Within ML-r2SCAN meta-GGA, Y6HfCr2GaPt14 (Cm) is found to have a Debye temp. of 258 K. CrPt4Ir (C2/m) was studied in ML-r2SCAN meta-GGA, where its stiffness coefficient c$_{11}$ equals 422 GPa. Within ML-r²SCAN+rVV10, BaZr$_{2}$CdTe$_{6}$ (I4$_{1}$/amd, #141) is found to have a V/N of 35 Å³ per atom. Within ML-r2SCAN meta-GGA, Cu$_{2}$Sn$_{2}$O$_{5}$ (P-1, #2) is found to have an electron Fröhlich parameter α$_{e}$ of 1.1. Within ML-r2SCAN meta-GGA, Sr$_{4}$Ca$_{2}$Hf$_{2}$TiPt$_{7}$ (P-4m2, #115) is found to have an Im ε$_{inter}$ at ħω = 3 eV of 6.7. Within ML-r2SCAN meta-GGA, La$_{3}$Au$_{4}$Al$_{2}$ (C2/m, #12) is found to have a colour parameter L* of 80. Sc$_{14}$Al$_{3}$Co$_{2}$Ag$_{3}$Ir (P-3m1, #164) was studied in ML-r2SCAN meta-GGA, where its B equals 79 GPa. Pb2RuInN (P4/mmm) was studied in ML-r2SCAN meta-GGA, where its average interband dielectric loss factor ε″ over the 800–2500 nm band equals 39. MgRh4Ga3 (R-3m) was studied in ML-r2SCAN meta-GGA, where its Im ε$_{inter}$ at ħω = 3 eV equals 13. Within ML-r2SCAN meta-GGA, YPdPtAl (P-6m2, #187) is found to have a stiffness coefficient c$_{12}$ of 110 GPa. Within ML-r²SCAN+rVV10, NaAg$_{3}$Ge$_{4}$C$_{3}$S$_{12}$ (R3c, #161) is found to have a predicted direct gap E$_{g}$^dir of 2.2 eV. HfZr2Be2In5Pd4 (Pm) was studied in ML-r²SCAN+rVV10, where its Young modulus equals 139 GPa.